Learned estimates of DFT results.

With ML-r²SCAN, we obtain for Ti2Zn3Ge (Fd-3m) a mean linear thermal expansion at 300 K of 13.3 ppm/K.
Calculations on FePO3 (R-3c) with ML-r2SCAN, quasi-harmonic to first order yield a mean linear thermal expansion at 300 K by r2SCAN of 9.1 10⁻⁶/K.